Estimates for ideal, clean interfaces

orthorhombic SrRuO3(010)/hexagonal AuSn(10-10); estimated r2SCAN+rVV10; work of separation W_sep 1.5 J/m^2
L21 Co2FeAl(110)/orthorhombic Hf3AlN(021); estimated r2SCAN+rVV10; work of separation W_sep 4.2 J/m^2
Pm-3m SmRh(110) on P-3m1 Hf2N2S(01-11); estimated r2SCAN+rVV10 (remark: this method failed a lab check: work of separation); work of separation W_sep 1.9 J/m^2
fcc Ag(100)/hexagonal YGa2(0001); estimated r2SCAN+rVV10; work of separation W_sep 2.2 J/m^2
CrB-type TaB(010)/orthorhombic ScGe2(001); estimated r2SCAN+rVV10; work of separation W_sep 4.4 J/m^2
P4/nmm ZrSiSe(001) on Im-3m Nb(100); estimated r2SCAN+rVV10; work of separation W_sep 2.1 J/m^2
Pm-3m Ba3SnO(110) on P6/mmm FeSn(10-10); estimated r2SCAN+rVV10; work of separation W_sep 1 J/m^2
A15 Nb3Au(100)/cementite-type Cr3C(011); estimated r2SCAN+rVV10; work of separation W_sep 4.8 J/m^2